Estimated by a model fitted to DFT

## wurtzite AlN, interstitial Se atoms with charge 0
ML-HSE06 results
migration barrier: 1.48 eV

## wurtzite BeO, Au atom at an interstitial site in charge state +1
ML-r2SCAN results
kinetic barrier to long-range diffusion: 0.72 eV

## SiC (F-43m), P migration by the interstitial mechanism, 3C, charge +3
ML-estimated r2SCAN results
activation energy for migration: 2.48 eV

## GaP (F-43m), Zr migration by the vacancy mechanism, zinc-blende, on Ga's site, paired with a vacancy of Ga, charge -2
ML-r2SCAN results
activation energy for migration: 2.13 eV

## diamond, diffusing Nb interstitials carrying total charge +1
estimated r2SCAN results
energy barrier for diffusion (excluding formation): 3.48 eV

## zinc-blende GaAs, F in interstitial configuration carrying total charge +1
surrogate r2SCAN results
migration enthalpy: 1.3 eV

## HfO2 (Pca21), W on interstitial sites [+4], polar orthorhombic
estimated r2SCAN results
kinetic barrier to long-range diffusion: 2.84 eV

## InGaAs2, W interstitial in the +4 charge state, ordered zinc-blende
surrogate HSE06 results
activation energy for migration: 1.36 eV

## Ga2O3, I interstitial in charge state +3, β-phase
surrogate r2SCAN results
migration barrier: 1.04 eV

## La2O3, Co in interstitial configuration, q = +2, hexagonal
surrogate r2SCAN results
migration barrier: 0.93 eV

## bixbyite Y2O3, Ba_int with charge +2
ML-HSE06 results
rate-limiting migration barrier: 1.86 eV

## ZrSiO4, S interstitial in the -2 charge state, zircon-type
surrogate r2SCAN results
migration energy: 0.38 eV

## bixbyite In2O3, substitutional W on the In sublattice diffusing with a In vacancy, q = 0
ML-estimated HSE06 results
migration energy: 3.13 eV

## tetragonal ZrO2, Se_O with a neighbouring V_O in the +2 charge state
estimated HSE06 results
migration barrier: 1.84 eV

## Al2O3 (R-3c), migration of interstitial Co, corundum, charge 0
estimated r2SCAN results
hopping barrier for long-range diffusion: 1.82 eV

## AlAs, Mo_i^+2, zinc-blende
estimated HSE06 results
migration barrier: 1.52 eV

## BAs (F-43m), vacancy-mediated Zr diffusion, zinc-blende, on B's site, paired with a vacancy of B, charge 0
ML-estimated r2SCAN results
migration barrier: 4.04 eV

## Ir (Fm-3m), vacancy-mediated Re_Ir (V_Ir partner), fcc
ML-predicted r2SCAN results
migration barrier: 2.6 eV

## CdTe, interstitial vanadium diffusion, 2+ charge state
surrogate r²SCAN results
migration barrier: 0.96 eV

## Cu2O (Pn-3m), +2 state of the Fe interstitial, cuprite
ML-estimated r2SCAN results
diffusion barrier: 0.56 eV

## Y3Al5O12, interstitially diffusing C in the +2 charge state, garnet
ML-predicted r2SCAN results
migration energy: 1.28 eV

## Sc2O3, C substituting O and migrating via a O vacancy carrying total charge -2, bixbyite
ML-estimated r2SCAN results
migration barrier: 2.98 eV

## MgO (Fm-3m), interstitial B carrying total charge +1, rock-salt
estimated r2SCAN results
hopping barrier for long-range diffusion: 2.11 eV

## ZnSe (F-43m), interstitial Ru diffusion, zinc-blende, charge +1
ML-estimated r2SCAN results
migration enthalpy: 0.78 eV